formula	space group	system	method	isotopically pure lattice thermal conductivity [W/(m K)]
tetragonal VTmS4	I41/acd	for T = 300 K	ML-r²SCAN	1.84